Surrogate-model predictions

| crystal | functional | remark | interface separation energy [J/m²] |
|---|---|---|---|
| SmRh(110) (Pm-3m) deposited on Ca$_3$SiO(001) (Pnma) | ML-predicted r2SCAN+rVV10 | this method failed a lab check: work of separation | 1.3 |
| Fm-3m CaS(100) on P21/c ZnAs2(100) | ML-predicted r2SCAN+rVV10 | - | 0.4 |